| Compound | Symmetry | Functional | Interband imaginary permittivity ε″ at 3 eV |
|---|---|---|---|
| tetragonal Y2MgPt3Si4 | P-4m2 | ML-r2SCAN | 12.1 |
| cubic Ti3NiIn2N | Fd-3m | ML-r2SCAN | 15.1 |
| orthorhombic Sr8Ca8GaAg7Pt8 | Amm2 | ML-r2SCAN | 6.95 |
| orthorhombic HfNiAs | Pnma | ML-r2SCAN | 14.6 |
| La4SnPTe2 | P4/mmm | ML-r²SCAN+rVV10 | 8.3 |
| hexagonal NbAl3C3 | P63/mmc | ML-r2SCAN | 6.63 |
| trigonal Gd5Cu3 | P31m | ML-r2SCAN | 8.5 |
| tetragonal Y2BiAs | I41/amd | ML-r²SCAN+rVV10 | 11.6 |
| BaZn2Sb2 | P-3m1 | ML-r²SCAN+rVV10 | 18.8 |
| monoclinic Sr7CaLa4Zn19Pt7 | C2/m | ML-r2SCAN | 7.48 |
| orthorhombic Co2Ir3Pd4Pt12 | Fddd | ML-r2SCAN | 13.1 |
| tetragonal Cr2VZr2 | P4/mbm | ML-r2SCAN | 18.2 |
| Sc4HfIn5 | P4/mmm | ML-r2SCAN | 14.7 |
| tetragonal Cu2RhAl4Si2 | I4/mmm | ML-r2SCAN | 18.1 |
| monoclinic Pd2CuSe4 | C2/m | ML-r²SCAN+rVV10 | 6.58 |
| orthorhombic Fe2Ni3IrGa4 | Amm2 | ML-r2SCAN | 12.1 |